Predictions of a model fitted to DFT (not first-principles results):

Calculations on amorphous tantalum scandium lanthanum oxide (Sc/(Ta+Sc+La) = 0.33, La/(Ta+Sc+La) = 0.17) with ML-r2SCAN meta-GGA (remark: a learned potential made the glass) yield a formation energy of -3.22 eV/atom.